Estimated by a model fitted to DFT

## LiCl (100) (Fm-3m) covered by NaYS2 (10-14) (R-3m)
ML-estimated r2SCAN+rVV10 results
separation work: 0.37 J/m2

## AgGaSe2 (103) (I-42d) covered by NbP (001) (I41md)
ML-estimated r2SCAN+rVV10 results
remark: this method failed a lab check: work of separation
separation work: 2.63 J/m2

## P4/nmm TaMoN(001) on Pm-3n Mo3Ge(100)
ML-estimated r2SCAN+rVV10 results
separation work: 2.5 J/m2

## TaB (111) (Cmcm) covered by Cu (110) (Fm-3m)
ML-estimated r2SCAN+rVV10 results
separation work: 3.64 J/m2

## Pbcn V2C(010) on P42/nmc Nb4O5(100)
ML-estimated r2SCAN+rVV10 results
separation work: 4.55 J/m2

## PrBr3 (11-20) (P63/m) covered by YPo (100) (Fm-3m)
ML-estimated r2SCAN+rVV10 results
remark: this method failed a lab check: work of separation
separation work: 0.49 J/m2

## GaP (100) (F-43m) covered by CsPbF3 (100) (Pm-3m)
ML-estimated r2SCAN+rVV10 results
separation work: 0.63 J/m2

## CuAl2 (101) (I4/mcm) covered by TiAl (110) (P4/mmm)
ML-estimated r2SCAN+rVV10 results
separation work: 2.76 J/m2

## Sr3Ti2O7 (001) (I4/mmm) covered by TiSi2 (010) (Cmcm)
ML-estimated r2SCAN+rVV10 results
remark: this method failed a lab check: work of separation
separation work: 1.24 J/m2

## Pm-3m NdHg(110) on Fm-3m Pd(110)
ML-estimated r2SCAN+rVV10 results
separation work: 4.01 J/m2

## LaNbO4 (22-1) (C2/c) covered by SrCN2 (11-20) (R-3m)
ML-estimated r2SCAN+rVV10 results
separation work: 0.93 J/m2

## Pd3S (001) (Cmcm) covered by TaSb2 (001) (C2/m)
ML-estimated r2SCAN+rVV10 results
separation work: 3.1 J/m2

## CeO2 (111) (Fm-3m) covered by Yb (111) (Fm-3m)
ML-estimated r2SCAN+rVV10 results
remark: this method failed a lab check: work of separation
separation work: 2.26 J/m2

## Cu (111)–Li3PO4 (110) interface
ML-estimated r2SCAN+rVV10 results
remark: this method failed a lab check: a work of adhesion's change between two substrates
ideal work of separation (W_sep): 0.55 J/m2

## Pm-3m NiAl(110) on Ia-3 Sc2O3(110)
ML-estimated r2SCAN+rVV10 results
remark: this method failed a lab check: work of separation
separation work: 1.24 J/m2

## Ag2F (10-10) (P-3m1) covered by BaAg2 (011) (Imma)
ML-estimated r2SCAN+rVV10 results
separation work: 2.12 J/m2

## CuAu (101) (P4/mmm) covered by MoSi2 (101) (I4/mmm)
ML-estimated r2SCAN+rVV10 results
separation work: 2.94 J/m2

## Ge2As2Te5 (0001) (P-3m1) covered by ZrTe (10-11) (P-6m2)
ML-estimated r2SCAN+rVV10 results
remark: this method failed a lab check: work of separation
separation work: 1.62 J/m2

## I-4 ZnGa2Se4(100) on I-42m Cu2HgGeS4(001)
ML-estimated r2SCAN+rVV10 results
separation work: 0.27 J/m2

## YPt3 (100) (Pm-3m) covered by Zn (0001) (P63/mmc)
ML-estimated r2SCAN+rVV10 results
separation work: 3.47 J/m2

## CaPtF6 (01-12) (R-3) covered by MoO2 (010) (P21/c)
ML-estimated r2SCAN+rVV10 results
remark: this method failed a lab check: work of separation
separation work: 0.87 J/m2

## ScS (100) (Fm-3m) covered by HoTe (100) (Fm-3m)
ML-estimated r2SCAN+rVV10 results
separation work: 0.59 J/m2

## PtAs2 (100) (Pa-3) covered by Ba3P4 (110) (Fdd2)
ML-estimated r2SCAN+rVV10 results
separation work: 1.27 J/m2

## Sr2ZnN2 (001) (I4/mmm) covered by Ba2NF (10-14) (R-3m)
ML-estimated r2SCAN+rVV10 results
separation work: 1.15 J/m2

## Pm-3m LaPb3(110) on P4/mmm FePd(001)
ML-estimated r2SCAN+rVV10 results
separation work: 2.23 J/m2

## SmSF (001) (P4/nmm) covered by FeNi (001) (P4/mmm)
ML-estimated r2SCAN+rVV10 results
remark: this method failed a lab check: work of separation
separation work: 2.04 J/m2

## Im-3m W(100) on P4/nmm CaHCl(001)
ML-estimated r2SCAN+rVV10 results
remark: this method failed a lab check: work of separation
separation work: 0.58 J/m2

## TlF (001) (Pbcm) covered by AlF3 (10-14) (R-3c)
ML-estimated r2SCAN+rVV10 results
separation work: 0.38 J/m2

## TiO2 (101) (I41/amd) covered by Ru5Si3 (100) (Pbam)
ML-estimated r2SCAN+rVV10 results
remark: this method failed a lab check: work of separation
separation work: 1.69 J/m2

## K3OI (100) (Pm-3m) covered by YbHg (110) (Pm-3m)
ML-estimated r2SCAN+rVV10 results
remark: this method failed a lab check: work of separation
separation work: 1.32 J/m2

## W5Si3 (110) (I4/mcm) covered by Ru (10-10) (P63/mmc)
ML-estimated r2SCAN+rVV10 results
separation work: 5.26 J/m2

## RuAl (111) (Pm-3m) covered by Pt2Si (112) (I4/mmm)
ML-estimated r2SCAN+rVV10 results
separation work: 4.08 J/m2